Learned estimates of DFT results for materials that may not exist (not calculations).

Task: estimate the ML-r2SCAN result for non-crystalline Ga-Mg-O (cation ratio Ga:Mg = 85:15) (remark: a learned potential made the glass).
Answer: formation energy per atom (ΔE_f) -2.3 eV/atom

Q: What does ML-r2SCAN+D3 give for amorphous Ge29Sb25S46 (remark: a learned potential made the glass)?
A: The formation energy per atom (ΔE_f) is -0.1 eV/atom.

Task: estimate the ML-r2SCAN result for non-crystalline aluminum silicon titanium oxide (Al0.65Si0.29Ti0.06O1.675) (remark: a learned potential made the glass).
Answer: formation energy per atom (ΔE_f) -3.1 eV/atom

Task: estimate the ML-r2SCAN+D3 result for amorphous As31Al14S55 (remark: a learned potential made the glass).
Answer: formation energy per atom (ΔE_f) -0.4 eV/atom

Task: estimate the ML-r2SCAN result for amorphous Mg68Y32 oxynitride with 37% N (remark: a learned potential made the glass).
Answer: formation energy per atom (ΔE_f) -2.2 eV/atom

Q: What does ML-r2SCAN+D3 give for non-crystalline Ge-S-Te-Si-Ga (28 at.% S, 22 at.% Te, 15 at.% Si and 6 at.% Ga, balance Ge) (remark: a learned potential made the glass)?
A: The formation energy per atom (ΔE_f) is -0.2 eV/atom.

Q: What does ML-r2SCAN+D3 give for non-crystalline Se-Te-Sb-Si (32 at.% Te, 21 at.% Sb and 15 at.% Si, balance Se) (remark: a learned potential made the glass)?
A: The formation energy per atom (ΔE_f) is -0.1 eV/atom.

Q: What does ML-r2SCAN+D3 give for non-crystalline S-As-Sb-Si (24 at.% As, 12 at.% Sb and 10 at.% Si, balance S) (remark: a learned potential made the glass)?
A: The formation energy per atom (ΔE_f) is -0.3 eV/atom.